Surrogate-model predictions:

ML-r2SCAN run on Li₄N₃Nb in Ibca finished: estimated band gap E_g = 3.06 eV